Estimated by a model fitted to DFT

Formula  Functional  Remark  Work of separation W_sep [J m-2]
SrO(100)/ZnF2(100) stack  ML-r2SCAN+rVV10  -  0.68
Pnma TiB(210) on P6/mmm BaAg5(10-10)  ML-r2SCAN+rVV10  -  2.1
PrCd(100)/ε-GaSe(0001) stack  ML-r2SCAN+rVV10  this method failed a lab check: work of separation  1.5
Ni2In3(01-11)/Pm(0001) stack  ML-r2SCAN+rVV10  -  2.45
F-43m ZrCoBi(110) on P21/m HfS3(001)  ML-r2SCAN+rVV10  -  1.26
NaInS2(10-14)/CaGeN2(001) stack  ML-r2SCAN+rVV10  -  1.13
Fd-3m MgIn2S4(100) on Fm-3m Cs2PbCl6(100)  ML-r2SCAN+rVV10  -  0.24
Fm-3m Co(110) on P4/mbm Mo3B2(201)  ML-r2SCAN+rVV10  -  4.71
VIr3(111)/LaH2(111) stack  ML-r2SCAN+rVV10  -  2.91
Pm-3m Po(100) on Cmcm Fe3Al2Si4(021)  ML-r2SCAN+rVV10  -  1.37
Cr(100)/TiGa3(101) stack  ML-r2SCAN+rVV10  -  2.95
CoAsS(120)/SrCN2(01-12) stack  ML-r2SCAN+rVV10  -  0.62
Mo2B(001)/Ti2AlC(0001) stack  ML-r2SCAN+rVV10  -  4.96
V3Si(110)/Ga3PO7(11-20) stack  ML-r2SCAN+rVV10  this method failed a lab check: work of separation  3.82
Fm-3m Th(110) on I-42m Cu2CdSnTe4(001)  ML-r2SCAN+rVV10  this method failed a lab check: work of separation  2.28
Nb5Si3(101)/BaAg5(0001) stack  ML-r2SCAN+rVV10  -  2.31
SrSnO3(010)/CsCl(100) stack  ML-r2SCAN+rVV10  -  0.65
TiW(100) [bcc (100)]/Rh(111) stack  ML-r2SCAN+rVV10  -  5.36
PdCoO2(01-15)/trigonal SiO2(01-11) stack  ML-r2SCAN+rVV10  this method failed a lab check: work of separation  1.42
Pd(111)/TaNi2(001) stack  ML-r2SCAN+rVV10  -  4.42
P42/nmc Nb4O5(201) on P63/mmc NiSb(0001)  ML-r2SCAN+rVV10  -  2.35
P6/mmm ThIr5(10-10) on Fm-3m TaN(100)  ML-r2SCAN+rVV10  -  4
hexagonal La(0001)/V(110) stack  ML-r2SCAN+rVV10  -  2.92
Bi(0001)/Si(111) stack  ML-r2SCAN+rVV10  this method failed a lab check: work of separation  1.13
I-4 Ni3P(100) on P4/mmm MnGa(001)  ML-r2SCAN+rVV10  -  3.83
ZrSe3(001)/LiCoO2(10-14) stack  ML-r2SCAN+rVV10  -  0.63
BaNbO3(100)/Mo(100) stack  ML-r2SCAN+rVV10  -  2.92
BaO2(001)/CaTiO3(010) stack  ML-r2SCAN+rVV10  -  1.5
Ge2As2Te5(0001)/Li3P(0001) stack  ML-r2SCAN+rVV10  -  0.61
Pd(111)/TiSi2(111) (Fddd) stack  ML-r2SCAN+rVV10  -  4.04
Fm-3m PaN(100) on Fm-3m Al(110)  ML-r2SCAN+rVV10  -  1.61
NiGe(101)/AuSn4(001) stack  ML-r2SCAN+rVV10  -  1.55